# Estimates from a network trained on simulations (not first-principles results)

Y₀.₄₄Al₀.₄₄Zr₀.₁₂O₁.₅₆ glass / ML-r²SCAN (remark: a learned potential made the glass) / static dielectric constant ε0 15
PbSnP₂ [I4̄2d, tetragonal], (102) facet / ML-r2SCAN+rVV10 / surface energy per unit area 0.6 J/m^2
CrCuAl12 [Amm2] / ML-r²SCAN / shear modulus G 54 GPa
CuAu(101) coating on diamond-type C(001) / ML-r2SCAN+rVV10 with HSE06 band edges / n-SBH 4.5 eV
Au(111) on YOF(0001) (rhombohedral oxyfluoride structure) / ML-r2SCAN+rVV10 (remark: this method failed a lab check) / interfacial cleavage energy 0.4 J/m^2
Zn2Mn5 [C2/m] / ML-r²SCAN / shear modulus G 48 GPa
GaAs(110) (F4̄3m) on top of BN(0001) (P6₃/mmc) / ML-r2SCAN+rVV10 (remark: this method failed a lab check) / work of separation (WoS) 0.3 J/m^2
Pr₆SeO₁₂ [R3̄, rhombohedral] / ML-r²SCAN / ΔHf -3.1 eV per atom
MoGaCl₆ [R3̄, rhombohedral] / ML-r2SCAN+U / estimated bandgap energy 3.0 eV
Co2CuS3O9 [Pmn21], (001) surface, from the bulk band edges / ML-HSE / ionization energy 7.1 eV
Hf₂CuO [P6₃/mmc, hexagonal] / ML-r²SCAN / shear modulus G 66 GPa
Na₃V₅O₁₄ [P1̄, triclinic] / ML-HSE / static εr 18
amorphous Al₂O₃ with a largely disordered CaOs metal gate / ML-r²SCAN (remark: a learned potential made the glass) / unrelaxed interfacial separation energy per unit area 3.6 J/m^2
Ta₂Ni(101) (I4/mcm) on top of CaS(100) (Fm3̄m) / ML-r2SCAN+rVV10 (remark: this method failed a lab check) / work of separation (WoS) 1.5 J/m^2
amorphous Cu53Hf25Zr22 oxide / ML-r²SCAN (remark: a learned potential made the glass) / static dielectric constant ε0 19
K₂SnO₃ [P6₃/mcm, hexagonal] / ML-r²SCAN / isotope-pure κph at T = 300 K, averaged over directions (BTE, r2SCAN) 6 W/m·K